Properties predicted by machine learning for materials that may not exist

ML-r2SCAN run on Pt3Ga/a-Al2O3 gate stack (remark: a learned potential made the glass) finished: rigid work of separation = 1.17 J/m²
ML-r2SCAN with HSE06 band edges run on Li2ZrF6 (space group C2/c), Nb on Zr's site (remark: further charges may be stable) finished: (0/−1) level relative to the valence band maximum = 7.41 eV
ML-r2SCAN run on Co2Ga5Hf2Zr2 (space group No. 55) finished: shear modulus of elasticity = 80 GPa
an ML model of the study of adsorption in HSE06+D4 (starting from r2SCAN's structures) run on Tb2Ni2Mg (space group Cmmm), (010) surface finished: adsorption energy E_ads of OH calculated using HSE06 with the D4 dispersion correction = -2.09 eV
ML-r2SCAN+rVV10 with HSE06 band edges run on rhombohedral TlBiTe2(0001)/tetragonal Ba4Sb2O(001) finished: valence band discontinuity ΔEv (positive if higher in TlBiTe2) = -0.36 eV
ML-r2SCAN run on Al10Ca4IrPt39Y6 (space group No. 47) finished: enthalpy of formation = -1.03 eV/atom
ML-r2SCAN run on GaTe3Zr5 (space group No. 5), neutral tellurium vacancy defect, tellurium chemical potential at its upper limit finished: defect formation enthalpy ΔHf = 3.91 eV
ML-r2SCAN+rVV10 run on cubic NdB6(111)/hexagonal MoSe2(0001) (remark: this method failed a lab check) finished: ideal work of separation (W_sep) = 0.44 J/m²